ML estimates for real and hypothetical materials (not first-principles results).

- KLuP4O12 (space group C2/m): ML-r²SCAN+SOC k-linear spin-splitting coefficient of the valence band 0.0000 eV Å
- C34H22F4 (space group P-1): ML-r²SCAN+SOC k-linear spin-splitting coefficient of the valence band 0.0000 eV Å